Estimates, from a fitted model

For each compound: ML-estimated heat of formation [eV per atom]; ML-estimated thermal conductivity [W/(cm K)]; ML-estimated highest phonon frequency [cm⁻¹]; ML-estimated shear modulus [GPa]
TaTlCl6, -1.45 0.0064 373 6.4
Ti$_{0.7}$Sc$_{0.3}$O, -3.05 0.0444 596 95
Ho$_{2}$W, 0.06 0.091 159 34.3
cubic K$_{2}$GeCl$_{6}$ [Fm$\bar{3}$m], -1.63 0.0103 348 7.4
RbH2ClO, -1.49 0.0101 2388 7.6
TaH$_{5}$, 0.09 0.187 2135 30.4
ZnOs$_{2}$, 0.06 0.326 256 113
LaAl0.3Ni4.7, -0.29 0.240 311 59